Estimated by a model fitted to DFT

BaNb4O6(100) (P4/mmm) on a Co2B(101) (I4/mcm) substrate by estimated r2SCAN+rVV10 => work of separation 3.75 J/m²
Fm-3m LaMg3(111) on Fd-3m LaRh2(111) by estimated r2SCAN+rVV10 => work of separation 2.9 J/m²
YB12(100) (Fm-3m) on a CdP2(100) (Pna2_1) substrate by estimated r2SCAN+rVV10 (remark: this method failed a lab check: work of separation) => work of separation 1.29 J/m²
BiVO4(11-1) (C2/c) on an AlGaN2(010) (Pmc2_1) [wurtzite (10-10)] substrate by estimated r2SCAN+rVV10 => work of separation 1.12 J/m²
Pd(100) (Fm-3m) on a Nb(100) (Im-3m) substrate by estimated r2SCAN+rVV10 => work of separation 4.67 J/m²
VIr3(110) (Pm-3m) on an InAs(110) (F-43m) substrate by estimated r2SCAN+rVV10 (remark: this method failed a lab check: work of separation) => work of separation 2.64 J/m²
MnBi(10-10) (P6_3/mmc) on a Pt(100) (Fm-3m) substrate by estimated r2SCAN+rVV10 => work of separation 3.48 J/m²
PdCoO2(0001) (R-3m) on a NbGe2(10-10) (P6_222) substrate by estimated r2SCAN+rVV10 => work of separation 4.27 J/m²
HfTe2(0001) (P-3m1) on an YOF(0001) (R-3m) substrate by estimated r2SCAN+rVV10 (remark: this method failed a lab check: work of separation) => work of separation 0.38 J/m²
TaGe2(10-10) (P6_222) on a Rb2Se(111) (Fm-3m) substrate by estimated r2SCAN+rVV10 (remark: this method failed a lab check: work of separation) => work of separation 0.88 J/m²
CdS(110) (F-43m) on a K2PtCl4(001) (P4/mmm) substrate by estimated r2SCAN+rVV10 => work of separation 0.18 J/m²
BaTe2(100) (I4/mcm) on a MgCO3(10-14) (R-3c) substrate by estimated r2SCAN+rVV10 => work of separation 0.43 J/m²
R-3m HgIn(10-14) on Fm-3m PaN(100) by estimated r2SCAN+rVV10 => work of separation 1.65 J/m²
CuAl2(211) (I4/mcm) on a KLaO2(0001) (R-3m) substrate by estimated r2SCAN+rVV10 (remark: this method failed a lab check: work of separation) => work of separation 0.5 J/m²
MoP(10-11) (P-6m2) on a Ta3B2(110) (P4/mbm) substrate by estimated r2SCAN+rVV10 => work of separation 5.16 J/m²
K2Pt(111) (Fm-3m) on a KLaO2(10-14) (R-3m) substrate by estimated r2SCAN+rVV10 => work of separation 0.29 J/m²
Fm-3m Rh(100) on I4/mmm PbF4(001) by estimated r2SCAN+rVV10 (remark: this method failed a lab check: work of separation) => work of separation 2.11 J/m²
K2SiF6(111) (Fm-3m) on a Cs2O(0001) (R-3m) substrate by estimated r2SCAN+rVV10 => work of separation 0.18 J/m²
Nb5N6(0001) (P6_3/mcm) on an YRh2(111) (Fd-3m) substrate by estimated r2SCAN+rVV10 => work of separation 4.4 J/m²
Fe3C(010) (Pnma) on a Ta2C(10-10) (P-3m1) substrate by estimated r2SCAN+rVV10 => work of separation 5.58 J/m²
TaN(10-10) (P-6m2) on a PtSn(10-10) (P6_3/mmc) substrate by estimated r2SCAN+rVV10 => work of separation 1.02 J/m²
Pmmn Cu3Al(001) on P63/mmc Sr(0001) by estimated r2SCAN+rVV10 => work of separation 1.97 J/m²
Pd(111) (Fm-3m) on a LaAlO3(110) (Pm-3m) substrate by estimated r2SCAN+rVV10 (remark: this method failed a lab check: work of separation) => work of separation 1.49 J/m²
Fm-3m Au(110) on P-3m1 HfTe2(0001) by estimated r2SCAN+rVV10 => work of separation 0.89 J/m²
P63/mmc Zr(0001) on Fd-3m LaMg2(111) by estimated r2SCAN+rVV10 => work of separation 2.48 J/m²
CuAu(101) (P4/mmm) on a BaNbO3(100) (Pm-3m) substrate by estimated r2SCAN+rVV10 => work of separation 1.65 J/m²
Ti3Se4(10-10) (P6_3/m) on a Ba2HfS4(001) (I4/mmm) substrate by estimated r2SCAN+rVV10 (remark: this method failed a lab check: work of separation) => work of separation 1.08 J/m²
P63/mmc Ti2GaN(0001) on Fm-3m Li2Te(111) by estimated r2SCAN+rVV10 (remark: this method failed a lab check: work of separation) => work of separation 1.23 J/m²
Pm-3m SrTl(111) on Cmcm CaAg(001) by estimated r2SCAN+rVV10 => work of separation 1.35 J/m²
WC(11-20) (P-6m2) on a Nb5N6(10-12) (P6_3/mcm) substrate by estimated r2SCAN+rVV10 => work of separation 3.31 J/m²
I-42m Cu2ZnGeSe4(101) on F-43m GaAs(110) by estimated r2SCAN+rVV10 => work of separation 0.84 J/m²
IrGe(001) (Pnma) on a TiO2(101) (P4_2/mnm) substrate by estimated r2SCAN+rVV10 (remark: this method failed a lab check: work of separation) => work of separation 1.01 J/m²